Surrogate-model predictions

gallium mononitride (GaN), pair made of lithium in an interstitial position and a rhenium-on-gallium substitution (Li$_{i}$–Re$_{Ga}$)
functional: ML-predicted HSE06
binding energy of the complex (isolated defects minus complex) for neutral pair from neutral constituents: 1.02 eV

4H-carborundum, pair made of fluorine in an interstitial position and a boron-on-silicon substitution (F$_{i}$–B$_{Si}$)
functional: estimated HSE06
binding energy of the complex (isolated defects minus complex) for (B$_{Si}$-F$_{i}$)′′ formed from B$_{Si}$′ + F$_{i}$′: -0.52 eV

HfO2 [Pca21], In on Hf's site next to Ta on Hf's site
functional: surrogate HSE06
binding energy of the complex (isolated defects minus complex) for (In$_{Hf}$-Ta$_{Hf}$)′′′′ formed from In$_{Hf}$′ + Ta$_{Hf}$′′′: -0.25 eV

beta-gallium sesquioxide, pair made of a tellurium-on-oxygen substitution and a molybdenum-on-gallium substitution (Te$_{O}$–Mo$_{Ga}$)
functional: surrogate HSE06
binding energy of the complex (isolated defects minus complex) for neutral pair from neutral constituents: 0.3 eV

monoclinic ZrO2 [P21/c], Mg on Zr's site next to interstitial Cu
functional: ML-predicted HSE06
binding energy of the complex (isolated defects minus complex) for Fermi level at the conduction band minimum: 0.23 eV